- orthorhombic Br1 N1 Zn2 (#62): ML-HSE06 high-frequency relative permittivity 4.7
- cubic Fe1 Sc2 Te4 (#227): ML-r2SCAN and HSE06 high-frequency relative permittivity 10
- trigonal F6 Li2 Pa1 (#162): ML-HSE06 high-frequency relative permittivity 2.3
- tetragonal Ag8 Ba16 Ga1 O32 Sc7 (#139): ML-HSE06 high-frequency relative permittivity 4.1
- Sr10La3Sm3As4S13 (P-1): ML-r2SCAN r2SCAN electronic dielectric constant 6.3
- monoclinic Al4 Be15 O21 (#8): ML-r2SCAN high-frequency relative permittivity 2.9
- Sr2TlN3O3 (P3m1): ML-r2SCAN high-frequency relative permittivity 3.8
- orthorhombic O5 Sr1 Zr2 (#63): ML-r2SCAN r2SCAN electronic dielectric constant 3.8
- Ag2ScInSe4 (I-4): ML-HSE06 high-frequency relative permittivity 6.2
- monoclinic O21 Sc4 Si6 Y2 (#14): ML-r2SCAN r2SCAN electronic dielectric constant 3.3
- orthorhombic Ba2 Ge5 Ni10 S20 Sn3 (#31): ML-r2SCAN high-frequency relative permittivity 12
- trigonal Cl16 Ga8 Nb3 Tc6 (#164): ML-r2SCAN+rVV10 and HSE06 high-frequency relative permittivity 7.8
- orthorhombic Ca3 Ge3 S10 Sr4 (#36): ML-r2SCAN and HSE06 high-frequency relative permittivity 5.7
- trigonal Cu5 Ir2 La5 O5 Te3 (#149): ML-r2SCAN high-frequency relative permittivity 11
- Th3Sc2AlGaN8 (P-3c1): ML-r2SCAN r2SCAN electronic dielectric constant 8
- orthorhombic Ag2 Mo3 S13 W1 (#44): ML-r2SCAN high-frequency relative permittivity 7.0
- triclinic Ge1 O4 Pt1 Rb2 (#2): ML-r2SCAN high-frequency relative permittivity 3.2
- monoclinic H39C22N9O5 (#7): ML-r2SCAN r2SCAN electronic dielectric constant 2.6
- orthorhombic SnClF (tin(II) chloride fluoride) (#62): ML-r2SCAN r2SCAN electronic dielectric constant 4.0
- monoclinic Ag1 Ba2 Ga1 S4 (#14): ML-r2SCAN and r2SCAN+rVV10 high-frequency relative permittivity 5.3
- monoclinic Ag1 F3 O2 W1 (#15): ML-HSE06 high-frequency relative permittivity 3.1
- trigonal Al3 Cs1 F18 Si2 (#156): ML-r2SCAN high-frequency relative permittivity 1.9
- orthorhombic Ca5 Sb2 Se2 (#44): ML-r2SCAN high-frequency relative permittivity 7.3
- LiBiS2 (Fd-3m): ML-HSE06 high-frequency relative permittivity 8